A fitted model's guesses for real and hypothetical materials (not calculations):

We ran ML-r2SCAN on a single phosphorus impurity atom in Hf (space group P6_3/mmc) and found that its dissolution energy from the elemental solute is -0.81 eV.
When Ti in Ni at 500 K is calculated with ML-r2SCAN, the free energy of grain boundary segregation is -0.41 eV.